ML-HSE06 gives Mg2CoN (space group P-3m1) a predicted band gap of 0.00 eV.